Estimates, from a fitted model

For each compound: ML-estimated refractive index; ML-estimated formation enthalpy [eV/atom]; ML-estimated modulus of rigidity [GPa]
Ba0.74Sr0.26LiF3 = 1.5 -3.82 41.5
Tl2Cd2Se3I12 = 2.7 -0.33 6.9
TeS2 = 3.1 0.00 11.8
As4H4INS6 = 2.5 -0.15 8.7
NaS6ScSi2 (C2/c, No. 15) = 2.3 -1.31 19.0
Eu3F4S4Sb2 = 2.4 -2.43 26.5
FeHLiO5V = 2.1 -1.99 39.4
Tl2Zn2(SO4)3 = 1.7 -1.56 22.7
Br3CF3Si = 1.5 -1.44 3.81
Ca3H12I2MnO17 = 1.7 -1.42 20.9
O3Pb0.94Sn0.26Sr0.06Ti0.74 (Cm, No. 8) = 2.5 -2.35 44.1
Ba2Mg(CoO3)2 = 2.1 -2.28 47.3
GeHMnO5Sr = 1.9 -2.21 45.6
Sr2BiBO5 = 2.0 -2.58 34.3
Mn0.98Fe0.01Sn0.9118Ni0.0582Sc0.04B2O6 (R-3, No. 148) = 1.8 -2.37 71
GeHO7WY = 1.9 -2.43 41.1
Al0.91Ga0.09N = 2.1 -1.56 126
Ir2O21Sb4Sr7 = 2.1 -2.32 51
LiO6STa = 1.8 -2.30 39.7
NaFeTi3O8 = 2.3 -2.84 66
Si0.01N0.99 = 1.3 0.15 1.40
AsBrF3Rb = 1.6 -2.11 6.8
Ba2F18Mg3Pt2 = 1.5 -2.97 24.8
F24K2SiW3 = 1.5 -2.84 10.4